Crystal & Space group & Functional & High-frequency edge of the phonon DOS [cm⁻¹] \\
\hline
BeMgGe2As4 & I-4 & ML-r2SCAN & 476 \\
Si$_{4}$O$_{4}$Cr$_{2}$S & Amm2 & ML-r2SCAN & 936 \\
AmPdAsO & P4/nmm & ML-r2SCAN & 468 \\
Dy$_{4}$ZrTiO$_{10}$ & Pnma & ML-r2SCAN & 832 \\
AgBi$_{2}$CuCl$_{8}$ & P2/c & ML-r2SCAN & 265 \\
Tl$_{5}$O$_{2}$Br & I4/mcm & ML-r²SCAN+rVV10 & 392 \\
NaCN$_{2}$H & Pbcm & ML-r2SCAN & 3438 \\
Na$_{6}$Fe$_{3}$S$_{4}$O$_{2}$ & R3 & ML-r²SCAN+U & 590 \\